# Values estimated by a neural network for possibly hypothetical materials (not first-principles results)

With ML-HSE06+SOC, we obtain for the interface of aluminum arsenide with Hg0.5Zn0.5Se grown on GaAs(001) (remark: this method failed a lab check) a hole barrier from the first layer into the second of -0.10 eV.
With ML-r²SCAN, we obtain for monoclinic Ba2 F6 Mg1 (P21/c, No. 14) (at a temperature of 300 K) an isotopically pure lattice thermal conductivity of 1.18 W/(m K).
Calculations on H2Si4C4O (C2/c) with ML-HSE yield an electronic permittivity of 4.07.
With ML-r2SCAN+rVV10, we obtain for P2/c MgWO4(010) on Fd-3m LuIr2(100) (remark: this method failed a lab check) a work of separation of 1.88 J/m².
Calculations on monoclinic C7H6Cl4N2O2 (Cc, No. 9) with ML-HSE yield an estimated band gap of 4.32 eV.
With ML-r²SCAN, we obtain for amorphous B76Si13Li11 oxide (remark: a learned potential made the glass) a static dielectric constant of 4.08.
Calculations on the (131) orthorhombic Ag2 Be1 O4 Sn1 surface (Cmm2, No. 35) with ML-r²SCAN yield an ionization energy of 5.78 eV.
With ML-r²SCAN, we obtain for a-SiO2/(Sm,Sr)O_x/a-HfO2 (Sm:Sr = 50:50 in the interlayer) (remark: a learned potential made the glass; this method failed a lab check; the HfO2 is largely crystalline) a threshold shift of -0.892 V.
Calculations on monoclinic C17H19NO2 (C2/m, No. 12) with ML-r2SCAN+rVV10 yield an estimated band gap of 3.26 eV.
With ML-HSE06+SOC, we obtain for the interface of In0.625Ga0.375As with In0.625Al0.125Ga0.25As0.0625P0.9375 grown on InP(001) (remark: this method failed a lab check) an electron barrier from the first layer into the second of 0.58 eV.
Calculations on orthorhombic Cl4 K1 Mn1 Rb1 (Pmn21, No. 31) with ML-r2SCAN+U+rVV10 yield a hole mass of 7.2 m_e.
With ML-r²SCAN, we obtain for MgNiH2 (P4/mmm) a shear modulus of 60 GPa.
With ML-r²SCAN, we obtain for amorphous Y18.5Si11.9La10.7O41.2N17.7 (remark: a learned potential made the glass) a formation energy of -2.88 eV/atom.
Calculations on monoclinic Ca2 O6 Rb3 Sb1 (C2/m, No. 12) with ML-r²SCAN yield an electron effective mass of 0.44 electron masses.
With ML-r2SCAN+rVV10 with HSE06 band edges, we obtain for the germanium selenide (100)/trigonal praseodymium(III) oxide (0001) heterojunction, fit 2 (remark: 4f levels left out) a valence offset (film less substrate) of 2.33 eV.
Calculations on the a-Ho2O3–gallium arsenide interface with ML-r2SCAN with hybrid band edges (remark: a learned potential made the glass; this method failed a lab check; 4f levels left out) yield an electron barrier of 1.68 eV.
With ML-r²SCAN, we obtain for the (021) monoclinic S1 Se5 Ti4 surface (C2/m, No. 12) a work function of 4.90 eV.
Calculations on the (0001) rhombohedral Ca6 Pt3 Sc3 Sr5 surface (R-3m, No. 166) with ML-r²SCAN yield a work function of 2.74 eV.
Calculations on ScRh on InGaAs2(001) with ML-r²SCAN yield an interface energy of 0.39 J/m².
With ML-r2SCAN+rVV10, we obtain for actinium(100) on top of CuBSe2(110) (remark: this method failed a lab check) a work of separation of 1.84 J/m².
With ML-r²SCAN, we obtain for rhombohedral B2 Hf1 O6 Sr1 (R-3, No. 148) a mean linear thermal expansion at 300 K of 4.8 ppm/K.
With ML-HSE, we obtain for triclinic Hf15 Ni1 O32 (P1, No. 1) an estimated band gap of 2.26 eV.
With ML-r2SCAN+rVV10, we obtain for arsenic triselenide (010) on top of niobium gallium carbide (0001) (remark: this method failed a lab check) a work of separation of 3.02 J/m².
Calculations on titanium aluminide (101)/molybdenum monoboride (112) (α-MoB structure) with ML-r2SCAN+rVV10 (remark: this method failed a lab check) yield a work of separation of 4.13 J/m².